Estimates for ideal, clean interfaces

hexagonal Sc<sub>2</sub>O<sub>2</sub>S(0001)/tetragonal Pr<sub>2</sub>O<sub>2</sub>Te(101) was studied in estimated r2SCAN+rVV10, where its work of separation equals 0.51 J/m². Within estimated r2SCAN+rVV10, the Pt<sub>3</sub>Sn(111)/IrO<sub>2</sub>(110) (rutile structure) interface (remark: this method has passed no lab check, and failed one on pairs that react) is found to have a work of separation of 2.26 J/m².